CdEr3S7Sc (space group #166) was studied in ML-DFT (r2SCAN), where its electron effective mass equals 0.7 electron masses.
Within ML-DFT (r2SCAN), O4SmV (space group #9) is found to have an electron effective mass of 3 electron masses.